{"compound": "bilayer MoCoTeO6", "method": "ML-r2SCAN+rVV10", "remark": "this method failed a lab check", "work of separation W_sep [J/m^2]": 0.54}
{"compound": "Ni3GaSn2", "space_group": "P6/mmm", "method": "ML-r2SCAN, quasi-harmonic to first order", "mean linear thermal expansion coefficient at room temperature from r2SCAN [ppm/°C]": 12}
{"compound": "amorphous Si24S50Fe26", "method": "ML-r2SCAN+D3", "remark": "a learned potential made the glass", "predicted E_gap (excl. tail states) [eV]": 2.0}
{"compound": "melt-quenched amorphous Ge33Te32S35 (at.%)", "method": "ML-r²SCAN", "remark": "a learned potential made the glass", "dielectric constant κ (static)": 14}
{"compound": "Co3Sn2Se2", "space_group": "R-3m", "system": "Co_Sn + Sn_Co antisite pair, charge: 0", "method": "ML-r²SCAN", "formation energy of a close antisite pair [eV]": 3.9}
{"compound": "TiCr2GeC2", "space_group": "P63/mmc", "method": "ML-r²SCAN", "ΔHf [eV atom⁻¹]": -0.4}
{"compound": "amorphous Al61Si28Mg11 oxide", "method": "ML-r2SCAN+rVV10", "remark": "a learned potential made the glass", "formation energy per atom (E_form) [eV atom⁻¹]": -3.1}
{"compound": "monoclinic LaNbO4 (110) on top of hexagonal CdS (10-10)", "method": "ML-r2SCAN+rVV10 with HSE06 band edges", "valence band discontinuity ΔEv (positive if higher in LaNbO4) [eV]": -1.0}
{"compound": "Pb2TmSbO6", "space_group": "R-3", "method": "ML-r²SCAN", "ΔHf [eV atom⁻¹]": -2.1}
{"compound": "amorphous Cr55H45 at 2.191 g/cm³", "method": "ML-r2SCAN+rVV10", "remark": "a learned potential made the glass", "formation energy per atom (E_form) [eV atom⁻¹]": 0.3}
{"compound": "Co3Ti on amorphous ZrO2", "method": "ML-r²SCAN", "remark": "a learned potential made the glass", "unrelaxed work of adhesion [J/m^2]": 3.0}
{"compound": "LaCoSb2", "space_group": "P4/nmm", "system": "(101) face", "method": "ML-RPBE", "Ead of N using RPBE [eV]": 0.0}
{"compound": "Ti8Cu16C21", "space_group": "P-1", "method": "ML-r²SCAN", "bulk modulus B [GPa]": 194}
{"compound": "Ga2AsP (001) contacted by Cr3Ga", "method": "ML-r2SCAN with HSE06 band edges", "remark": "this method failed a lab check", "n-type Schottky barrier [eV]": 1.1}
{"compound": "CaLa4Al5", "space_group": "P4/mmm", "method": "ML-r²SCAN", "bare plasma frequency ωpl [eV]": 3.2}
{"compound": "Sr2RuIO6", "space_group": "R-3", "method": "ML-HSE06", "predicted energy gap [eV]": 1.6}
{"compound": "Fm-3m BaF2(110) on F-43m BN(100)", "method": "ML-r2SCAN+rVV10 with HSE06 band edges", "valence band discontinuity ΔEv (positive if higher in BaF2) [eV]": -4.6}
{"compound": "melt-quenched amorphous Ga27Si12Sb34S27 (at.%)", "method": "ML-r2SCAN+D3", "remark": "a learned potential made the glass", "formation energy per atom (ΔEf) [eV atom⁻¹]": -0.3}
{"compound": "amorphous Si40Sc33Al27 oxynitride with 25% N", "method": "an ML model of a learned potential", "density (d) [g/cm3]": 3.1}
{"compound": "film of Al (001) on Ti2N (110)", "method": "ML-r2SCAN+rVV10", "remark": "this method failed a lab check", "W_sep [J/m^2]": 3.0}
{"compound": "In0.4375Ga0.5625As–ZnS0.125Se0.875 heterointerface on GaAs(001)", "method": "ML-HSE06+SOC", "remark": "this method failed a lab check", "conduction band discontinuity ΔEc (positive if higher in ZnS0.125Se0.875) [eV]": 0.5}
{"compound": "V6CrRu", "space_group": "Pm-3", "method": "ML-r²SCAN", "ΔHf [eV atom⁻¹]": -0.1}
{"compound": "HfY deposited on HfSiO4", "method": "ML-r²SCAN", "remark": "a learned potential made the glass; this method failed a lab check", "Φm,eff [eV]": 3.7}
{"compound": "GaCrSi", "space_group": "R-3m", "method": "ML-HSE06", "predicted energy gap [eV]": 0.0}